Approximate values from a learned model for materials that may not exist

With ML-r2SCAN+rVV10, we obtain for ordered Ga$_{0.875}$Al$_{0.125}$P(211) surface (F-43m) (from the bulk band edges) an ionization energy of 5.42 eV. Calculations on La$_2$O$_4$Zn(011) surface (Imma) (from the bulk band edges) with ML-HSE06 yield an ionization energy of 4.86 eV. With ML-r2SCAN+rVV10, we obtain for CsRbS(20-21) surface (P6$_3$/mmc) (from the bulk band edges) an ionization energy of 2.84 eV. With ML-HSE06, we obtain for cadmium metatantalate(010) surface (Pbcn) (from the bulk band edges) an ionization energy of 8.78 eV. Calculations on Ba$_4$O$_{10}$Ti$_3$(100) surface (I4/mmm) (from the bulk band edges) with ML-r2SCAN yield an ionization energy of 4.65 eV. With ML-HSE06, we obtain for CaGa$_2$O$_7$Sb$_2$(0001) surface (R32) (from the bulk band edges) an ionization energy of 5.61 eV. Calculations on As$_3$PSi$_2$Zn$_2$(001) surface (C2) (from the bulk band edges) with ML-HSE06 yield an ionization energy of 5.12 eV. Calculations on Ca$_3$Ge$_3$La$_2$O$_{12}$(100) surface (Ia-3d) (from the bulk band edges) with ML-HSE06 yield an ionization energy of 6.61 eV. Calculations on MgO$_3$Zn$_2$(310) surface (Cmc2$_1$) (from the bulk band edges) with ML-r2SCAN yield an ionization energy of 6.09 eV. With ML-r2SCAN+rVV10, we obtain for HgSb$_2$Se$_4$(100) surface (C2/m) (from the bulk band edges) an ionization energy of 5.09 eV. With ML-HSE06, we obtain for ClCsFe$_2$O$_7$V$_2$(21-1) surface (P1) (from the bulk band edges) an ionization energy of 5.69 eV. Calculations on Al$_2$N$_3$Si(031) surface (Pnnm) (from the bulk band edges) with ML-r2SCAN yield an ionization energy of 5.22 eV. With ML-HSE06, we obtain for AsClO$_3$Pb(100) surface (Pnma) (from the bulk band edges) an ionization energy of 8.00 eV. With ML-r2SCAN+rVV10, we obtain for Nd$_2$O$_2$Te(10-12) surface (P-3m1) (from the bulk band edges) (remark: 4f levels left out) an ionization energy of 4.33 eV. Calculations on the (111) surface of C12H18N8O6 (P-1) (from the bulk band edges) with ML-HSE06 yield an ionization energy of 6.65 eV. With ML-HSE06, we obtain for Ba$_2$CaGa$_6$O$_{12}$(0001) surface (R-3c) (from the bulk band edges) an ionization energy of 5.97 eV.